Estimates for ideal, clean interfaces

| Compound | Functional | Separation work [J/m2] |
|---|---|---|
| P-3m1 CaZn2P2(0001) on P213 RuSi(100) | estimated r2SCAN+rVV10 | 1.96 |
| film of InBi(001) on Zr₂InN(101̄0) | estimated r2SCAN+rVV10 | 1.2 |